Surrogate-model predictions

[ML-predicted HSE06] zinc-blende AlAs, migration of the Co interstitial, q=+1: migration barrier = 0.64 eV
[ML-predicted HSE06] β-Si3N4 [No. 176], pair made of interstitial Be and a Ge atom occupying a Si lattice site: binding energy (positive if they attract) (Ge_Si(-2) + Be_i(0) → Ge_Si–Be_i(-2)) = 1.08 eV